SrSnO3/BaTi0.25Ge0.75O3 on CaHfO3(001) by an ML model of a dielectric-dependent hybrid with spin–orbit coupling (remark: this method failed a lab check) -> valence band step from BaTi0.25Ge0.75O3 to SrSnO3 -0.88 eV
LaSc0.75Al0.25O3/LaLu0.25Al0.75O3 heterojunction on PbSnO3(001) by an ML model of a dielectric-dependent hybrid with spin–orbit coupling (remark: this method failed a lab check) -> valence band step from LaAl0.75Lu0.25O3 to LaAl0.25Sc0.75O3 -0.18 eV
β-Ga1.25Al0.75O3/β-In0.5Al1.5O3 heterojunction on β-Al0.5Ga1.5O3(010) by an ML model of a dielectric-dependent hybrid with spin–orbit coupling (remark: this method failed a lab check) -> valence band step from β-Al1.5In0.5O3 to β-Al0.75Ga1.25O3 0.25 eV
Ba0.5Sr0.5Sn0.25Ge0.75O3/KNbO3 on YLuO3(001) by an ML model of a dielectric-dependent hybrid with spin–orbit coupling (remark: this method failed a lab check) -> valence band step from KNbO3 to Ba0.5Sr0.5Sn0.25Ge0.75O3 0.05 eV